Machine-learning estimates, not calculations

[ML-r²SCAN+rVV10] Ir4Si5(001)/Rh(111) junction: interfacial work of separation = 4.51 J/m²